# Output of a DFT surrogate

[ML-r2SCAN] amorphous SiO2/HfO2 with an oxide layer of Hg, at 3.6×10¹⁴ cations/cm² (remark: a learned potential made the glass; this method failed a lab check; the HfO2 is largely crystalline): threshold-voltage change (ΔV_TH) = -0.66 V
[ML-r2SCAN] a-SiO2/(Li,Pr)O_x/a-HfO2 (Li:Pr = 50:50 in the interlayer) (remark: a learned potential made the glass; this method failed a lab check; the HfO2 is largely crystalline): threshold-voltage change (ΔV_TH) = -0.75 V
[ML-r2SCAN] a-SiO2/(Tm,Yb)O_x/a-HfO2 (Tm:Yb = 50:50 in the interlayer) (remark: a learned potential made the glass; this method failed a lab check; the HfO2 is largely crystalline): threshold-voltage change (ΔV_TH) = -0.27 V
[ML-r2SCAN] a-SiO2/(Y,U)O_x/a-HfO2 (Y:U = 75:25 in the interlayer) (remark: a learned potential made the glass; this method failed a lab check; the HfO2 is largely crystalline): threshold-voltage change (ΔV_TH) = -0.28 V
[ML-r2SCAN] a-SiO2/(B,Ta)O_x/a-HfO2 (B:Ta = 75:25 in the interlayer) (remark: a learned potential made the glass; this method failed a lab check; the HfO2 is largely crystalline): threshold-voltage change (ΔV_TH) = -0.22 V
[ML-r2SCAN] amorphous SiO2/HfO2 with an oxide layer of 75% Al and 25% Sr (remark: a learned potential made the glass; this method failed a lab check; the HfO2 is largely crystalline): threshold-voltage change (ΔV_TH) = -0.29 V
[ML-r2SCAN] a-SiO2/(P,Ce)O_x/a-HfO2 (P:Ce = 75:25 in the interlayer) (remark: a learned potential made the glass; this method failed a lab check; the HfO2 is largely crystalline): threshold-voltage change (ΔV_TH) = -0.64 V
[ML-r2SCAN] amorphous SiO2/HfO2 with an oxide layer of 50% Ba and 50% Pa (remark: a learned potential made the glass; this method failed a lab check; the HfO2 is largely crystalline): threshold-voltage change (ΔV_TH) = -0.69 V
[ML-r2SCAN] amorphous SiO2/HfO2 with an oxide layer of 75% Nb and 25% Tl (remark: a learned potential made the glass; this method failed a lab check; the HfO2 is largely crystalline): threshold-voltage change (ΔV_TH) = -0.43 V
[ML-r2SCAN] amorphous SiO2/HfO2 with an oxide layer of 50% Dy and 50% V (remark: a learned potential made the glass; this method failed a lab check; the HfO2 is largely crystalline): threshold-voltage change (ΔV_TH) = -0.22 V
[ML-r2SCAN] amorphous SiO2/HfO2 with an oxide layer of 50% Tb and 50% Sr (remark: a learned potential made the glass; this method failed a lab check; the HfO2 is largely crystalline): threshold-voltage change (ΔV_TH) = -0.84 V
[ML-r2SCAN] amorphous SiO2/HfO2 with an oxide layer of 50% Eu and 50% Ge (remark: a learned potential made the glass; this method failed a lab check; the HfO2 is largely crystalline): threshold-voltage change (ΔV_TH) = -0.28 V
[ML-r2SCAN] a-SiO2/(Nd,Sr)O_x/a-HfO2 (Nd:Sr = 75:25 in the interlayer) (remark: a learned potential made the glass; this method failed a lab check; the HfO2 is largely crystalline): threshold-voltage change (ΔV_TH) = -0.77 V
[ML-r2SCAN] amorphous SiO2/HfO2 with an oxide layer of 75% Cr and 25% Be (remark: a learned potential made the glass; this method failed a lab check; the HfO2 is largely crystalline): threshold-voltage change (ΔV_TH) = -0.19 V
[ML-r2SCAN] amorphous SiO2/HfO2 with an oxide layer of 75% Ge and 25% Y (remark: a learned potential made the glass; this method failed a lab check; the HfO2 is largely crystalline): threshold-voltage change (ΔV_TH) = -0.12 V
[ML-r2SCAN] amorphous SiO2/HfO2 with an oxide layer of 75% Mg and 25% Y (remark: a learned potential made the glass; this method failed a lab check; the HfO2 is largely crystalline): threshold-voltage change (ΔV_TH) = -0.37 V